* Y6SiTe5 (space group C222_1, no. 20): ML-r²SCAN+rVV10 Poisson's coefficient ν 0.259
* K8Cr4UO18(NO3)2 (space group P-1, no. 2), temperature: 300 K: ML-DFT-r2SCAN lattice thermal diffusivity (D_lat) 0.316 mm²/s
* Ba3Mg3Co8 (space group Immm, no. 71): ML-DFT-r2SCAN elastic stiffness constant C13 23 GPa
* Sr2Au4SiGe3 (space group P-4m2, no. 115): ML-DFT-r2SCAN cohesion energy 3.90 eV atom⁻¹
* CaMn3Te8As8O40 (space group P-1, no. 2): ML-r²SCAN+U elastic stiffness constant C44 42.6 GPa
* Sc6Nb2Al3Te7Pt3 (space group P6/mmm, no. 191): ML-DFT-r2SCAN D(EF) 0.313 per eV per atom
* Y5Ca2O12 (space group Pmn2_1, no. 31): ML-r²SCAN+U phonon contribution to the Helmholtz free energy (T = 100 K) 56.3 meV atom⁻¹
* Sc6Pt5Si (space group P2/m, no. 10): ML-DFT-r2SCAN optical reflectivity R at 450 nm 27.7 %
* Sc2Ag7Bi2 (space group P2_1/c, no. 14): ML-DFT-r2SCAN cohesive energy including spin-orbit coupling 3.03 eV atom⁻¹
* WAlCo (space group Imma, no. 74): ML-DFT-r2SCAN lowest unscreened intraband plasma energy over electric-field directions 2.78 eV
* Cd(0001) deposited on monoclinic tungsten trioxide-type WO3(010): ML-r²SCAN+rVV10 (remark: this method failed a lab check) Young's contact angle 68 degrees
* Bi2NiFeO6 (space group R3, no. 146), temperature: 300 K: ML-r²SCAN+U median mean free path of heat carriers 49 nm
* La6Mn6VFeSi7B3 (space group Pmmm): ML-DFT-r2SCAN T_Debye 403 K
* Ba3MnSn2O9 (space group P-3m1, no. 164): ML-r²SCAN+U crystallographic density Dx 7.01 g/cm3
* Al(001) on Zr-ended Zr2SnC(0001) (211 MAX structure): ML-r²SCAN+rVV10 (remark: this method failed a lab check) Young's contact angle 0 degrees
* PuMn3GeF16 (space group P2_1/c, no. 14): ML-r²SCAN+U+rVV10 atomic volume 13.2 Å^3/atom
* lanthanum disilicate (space group C2/m, no. 12), neutral O vacancy: ML-DFT-r2SCAN net moment change per monovacancy (ΔM_vac) 0.004 μ_B
* Ga5Si (space group Cmmm, no. 65): ML-DFT-r2SCAN Im ε_inter at ħω = 1.5 eV 44.3
* Al2O2Se (space group P-3m1, no. 164): ML-r²SCAN shifted to the HSE06 gap refractive index extrapolated to infinite wavelength 2.12
* Sn4H16Br2CuN4O8 (space group P-1): ML-r²SCAN+rVV10 shifted to the HSE06 gap refractive index extrapolated to infinite wavelength 1.81
* TiNiSn2F10 (space group R-3): ML-DFT-HSE06 normal-incidence reflectance below the band gap 0.0653
* Fe4Cu7PtAu8 (space group I4/mmm, no. 139): ML-DFT-r2SCAN K/G 4.09
* InSiBr3 (space group R3m): ML-HSE06+D3 atomic volume 30.5 Å^3/atom
* Cd2AlSe2S (space group Cc), at 300 K: ML-DFT-r2SCAN lattice thermal conductivity at a grain size of 100 nm 1.33 W/(m K)
* HgAl2SiSb4 (space group I-4, no. 82): ML-DFT-r2SCAN constant-volume specific heat (Cv, 298 K) 0.238 J/(g K)
* Al8Ga3Co5MoPt12 (space group R3m, no. 160): ML-DFT-r2SCAN unsigned degree of spin polarisation at EF 1.9 %
* amorphous Hf56Ba27Al11Si6 oxide: ML-r²SCAN+rVV10 (remark: a learned potential made the glass) mean cationic coordination number ⟨CN⟩ 6.09
* Cs2Tl3I5 (space group C2/m, no. 12): ML-r²SCAN+rVV10 shifted to the HSE06 gap direct absorption onset at α = 10 μm⁻¹ 3.78 eV
* Ti6RuMg (space group I4/mmm, no. 139): ML-DFT-r2SCAN volume-normalized absorption cross section of a small nanosphere in water (400–700 nm) 12.7 μm²/μm³
* BaMn4Se8 (space group R-3m, no. 166): ML-r²SCAN+rVV10 elastic stiffness constant C33 40 GPa
* La6GeP2 (space group Amm2): ML-r²SCAN+rVV10 elastic stiffness constant C44 26.1 GPa
* V13Mn2 (space group P-1, no. 2): ML-DFT-r2SCAN largest atomic magnetic moment 1.36 μ_B